The ML-estimated lattice contribution to the thermal conductivity of RuGe0.5Sb2Ni0.5 has a value of 1.91 W/m·K.
The ML-estimated lattice contribution to the thermal conductivity of cubic Nb0.72Ta0.08CoSb (F-43m) has a value of 3.06 W/m·K.